At the ML-DFT (r2SCAN) level, PtFeGaTi2Ta5 in P4/mmm shows an absorption of a small sphere in water (400 to 700 nm) of 12.8 μm²/μm³.
At the ML-DFT (r2SCAN) level, Ba2AgPd6P in R-3m shows an absorption of a small sphere in water (400 to 700 nm) of 18.7 μm²/μm³.
According to ML-DFT (r2SCAN), InZn8Ni4 in I4/mmm has an absorption of a small sphere in water (400 to 700 nm) of 15.1 μm²/μm³.
At the ML-DFT (r2SCAN) level, AlCa4S3 in Cmmm shows an absorption of a small sphere in water (400 to 700 nm) of 20.5 μm²/μm³.
According to ML-DFT (r2SCAN), Dy5Ge3B in P63/mcm has an absorption of a small sphere in water (400 to 700 nm) of 16.3 μm²/μm³.
At the ML-DFT (r2SCAN) level, Mn3Pd4Sn in I4/mmm shows an absorption of a small sphere in water (400 to 700 nm) of 15.3 μm²/μm³.
According to ML-DFT (r2SCAN), Mg7P7PtSe7S in P213 has an absorption of a small sphere in water (400 to 700 nm) of 5.03 μm²/μm³.
At the ML-DFT (r2SCAN) level, La3Zn6CoSiGe3 in P4mm shows an absorption of a small sphere in water (400 to 700 nm) of 11.8 μm²/μm³.
According to ML-DFT (r2SCAN), Sn5Pt6Hf in Cmmm has an absorption of a small sphere in water (400 to 700 nm) of 15.2 μm²/μm³.
According to ML-DFT (r2SCAN), ScCu8 in I4/mmm has an absorption of a small sphere in water (400 to 700 nm) of 20.9 μm²/μm³.
At the ML-DFT (r2SCAN) level, CuPtPd6 in Imm2 shows an absorption of a small sphere in water (400 to 700 nm) of 15.2 μm²/μm³.
According to ML-r2SCAN+rVV10, ordered HgSe0.5S0.5 in P-4m2 has an absorption of a small sphere in water (400 to 700 nm) of 9.3 μm²/μm³.